ZnBeTe$_{2}$ in Cmmm was studied in ML-HSE06 hybrid DFT, where its estimated band gap equals 2.33 eV. Within ML-HSE06 hybrid DFT, C16H18MnN4O12 in P-1 is found to have an estimated band gap of 2.57 eV. Sr2Hg8Bi5I2Br3 in P1 was studied in ML-G0W0 with spin-orbit coupling, where its estimated band gap equals 0.67 eV. Sr$_{2}$LaGa$_{7}$Pt$_{4}$ in Cmcm was studied in ML-HSE06 hybrid DFT, where its estimated band gap equals 0.00 eV. Within ML-HSE06 hybrid DFT, ordered Cs$_{0.5}$Li$_{0.5}$Ga$_{2}$AsTe$_{2}$ in I$\bar{4}$m2 is found to have an estimated band gap of 1.14 eV. Co$_{7}$NiV$_{8}$O$_{16}$ in P$\bar{1}$ was studied in ML-HSE06 hybrid DFT, where its estimated band gap equals 1.57 eV. As$_{2}$OS$_{2}$ in P1 was studied in ML-HSE06 hybrid DFT, where its estimated band gap equals 2.19 eV. Within ML-HSE06 hybrid DFT, PbGe15O32 in C2 is found to have an estimated band gap of 3.45 eV. CaSc6Pd2 in P6/mmm was studied in ML-HSE06 hybrid DFT, where its estimated band gap equals 0.00 eV. SmPr3Ga4O12 in Pm was studied in ML-HSE06 hybrid DFT (remark: 4f levels left out), where its estimated band gap equals 5.61 eV. Ba$_{2}$CeNpS$_{6}$ in C2 was studied in ML-HSE06 hybrid DFT, where its estimated band gap equals 2.01 eV. GaZrF7 in Cmme was studied in ML-HSE06 hybrid DFT, where its estimated band gap equals 7.87 eV. RuPoBr6 in R3 was studied in ML-HSE06 hybrid DFT, where its estimated band gap equals 1.91 eV. Within ML-HSE06 hybrid DFT, Be$_{2}$CON$_{2}$ in P6$_{3}$/mmc is found to have an estimated band gap of 4.20 eV. Within ML-HSE06 hybrid DFT, PbInClF$_{2}$ in P2$_{1}$/m is found to have an estimated band gap of 3.28 eV. C$_{14}$H$_{17}$N$_{3}$O$_{2}$ in P$\bar{1}$ was studied in ML-HSE06 hybrid DFT, where its estimated band gap equals 3.73 eV. C$_{8}$H$_{20}$N$_{2}$O$_{2}$S in C2/c was studied in ML-HSE06 hybrid DFT, where its estimated band gap equals 5.95 eV. Within ML-HSE06 hybrid DFT, KPbBrF$_{2}$ in Cmcm is found to have an estimated band gap of 4.91 eV. Within ML-HSE06 hybrid DFT, AgCo$_{4}$MnTe$_{8}$ in F$\bar{4}$3m is found to have an estimated band gap of 0.00 eV. Within ML-HSE06 hybrid DFT, ScNi$_{3}$H in P6$_{3}$/mmc is found to have an estimated band gap of 0.00 eV. Within ML-G0W0 with spin-orbit coupling, Bi$_{28}$Fe$_{3}$AlO$_{48}$ in P$\bar{1}$ is found to have an estimated band gap of 2.86 eV. Within ML-HSE06 hybrid DFT, Sr$_{3}$SBi$_{3}$ in C222 is found to have an estimated band gap of 0.00 eV. Within ML-HSE06 hybrid DFT, FrTlFe$_{4}$O$_{10}$ in Cmcm is found to have an estimated band gap of 1.84 eV. CaLa$_{2}$Y$_{3}$Te$_{6}$ in C2/m was studied in ML-HSE06 hybrid DFT, where its estimated band gap equals 0.00 eV.